Estimates for ideal, clean interfaces

NiSi₂(111) (Fm3̄m) on top of Ca₂SnO₄(010) (Pbam); ML-r2SCAN+rVV10 (remark: this method failed a lab check: work of separation); work of separation W_sep 2.13 J/m²